Estimated by a model fitted to DFT

Crystal	Space group	System	Theory	Remark	(1−/2−) charge transition level above the VBM [eV]
4H-SiC	P6_3mc	substitutional cadmium on the silicon site paired with substitutional vanadium on the silicon site	surrogate hybrid DFT (HSE06)	shallow levels aren't counted	2